Values estimated by a neural network for real and hypothetical materials:

At the ML-r2SCAN, without spin-orbit coupling, over all directions level, Zn5Sn3Te4Se4S3 [P2/c] shows a me* of 0.227 mₑ.
At the ML-r2SCAN+rVV10 level, Ba5InGe2S10 [P1] shows a me* of 2.63 mₑ.
According to ML-r2SCAN+rVV10, LiBa2AlS4 [P2_1/m] has a me* of 0.51 mₑ.
According to ML-r2SCAN+rVV10, GdMn2InF6 [Imm2] has a me* of 0.96 mₑ.
According to ML-r2SCAN+U, ZnCrSeF5 [P1] has a me* of 4.1 mₑ.
At the ML-r2SCAN+rVV10 level, KHf2SbS6 [P-31m] shows a me* of 1.18 mₑ.
At the ML-r2SCAN+rVV10 level, Rb8Ba2I9Br3 [Cmcm] shows a me* of 0.47 mₑ.
At the ML-r2SCAN+rVV10 level, Ag2HgIBr3 [Cm] shows a me* of 0.30 mₑ.